Properties predicted by machine learning for known or invented materials (not simulated directly):

Ba₁₂Ca₄Hf₁₂Ti₃MoO₄₈ [P2₁/c, #14]
functional: ML-DFT-HSE06
predicted E_gap: 1.76 eV